Surrogate-model predictions

Pd(001) on Ca-ended CaZrO3(010) (orthorhombic perovskite structure) | ML-estimated r²SCAN+rVV10 (remark: this method failed a lab check: a work of adhesion's change between two substrates) | work of separation W_sep: 1.34 J m-2
defect chalcopyrite ZnIn2Te4(100)/cubic YNiBi(100) stack | ML-estimated r²SCAN+rVV10 | work of separation W_sep: 1.18 J m-2